Output of a DFT surrogate for possibly hypothetical materials (not simulated directly).

[ML-r²SCAN+rVV10 with HSE06 band edges] tetragonal SnO(001) on cubic Rb₂SnCl₆(110): valence band offset of SnO with respect to Rb₂SnCl₆ = 3.5 eV
[ML-r²SCAN] C₁₂H₃₂Br₂CoO₁₀ (space group P2₁, no. 4): average linear thermal expansion coefficient at 300 K = 24 ×10⁻⁶ K⁻¹
[ML-r²SCAN+rVV10] melt-quenched amorphous HfGeTe (atomic ratio Hf:Ge:Te = 41:34:25) (remark: a learned potential made the glass): mass density = 9.4 g/cc
[ML-r²SCAN+rVV10] BaWO₄(001) with a Pb(001) overlayer (remark: this method failed a lab check): interfacial cleavage energy = 0.3 J/m2
[ML-r²SCAN] SrCa₈N₄ (space group C2/m, no. 12): intraband plasma energy at the r2SCAN level = 2.1 eV
[ML-r²SCAN+rVV10] NdWN3 (space group R3c), (11-20) surface (remark: 4f levels left out): IP = 5.6 eV
[ML-r²SCAN+rVV10 with HSE06 band edges] tetragonal MgF₂(100) on orthorhombic MgB₇(001): valence band offset of MgF₂ with respect to MgB₇ = -6.0 eV
[ML-r²SCAN] Sc₂BrSn (space group Fm3̄m, no. 225): ΔEf = -0.9 eV per atom
[ML-r²SCAN+rVV10] NaTaO₃(120) with a Cr(110) overlayer (remark: this method failed a lab check): interfacial cleavage energy = 1.7 J/m2
[ML-r²SCAN] Ag₃Pt gate electrode on Al₂O₃ (remark: a learned potential made the glass; this method failed a lab check): effective metal work function = 4.3 eV
[ML-HSE] Ce₅O₄(SeO₃)₂Cl₃ (space group C2/m, no. 12): electronic contribution to the dielectric constant = 3.7
[ML-r²SCAN+rVV10 with HSE06 band edges] Li₂SiO₃(100) with a CoAl(110) overlayer: n-type SBH = 3.4 eV